Estimated by a model fitted to DFT

formula; theory; remark; work of separation [J/m²]
Ba(110) deposited on Pd2Si(11−21) (Fe2P structure); surrogate r2SCAN+rVV10; this method has passed no lab check, and failed one on pairs that react; 2.06
film of Ru4Si3(001) on rhombohedral InSe(0001); surrogate r2SCAN+rVV10; this method failed a lab check: work of separation; 0.74
film of BaPd(111) on Pt(111); surrogate r2SCAN+rVV10; -; 2.81
film of Hf2N2S(0001) on CaZn2As2(0001); surrogate r2SCAN+rVV10; -; 0.74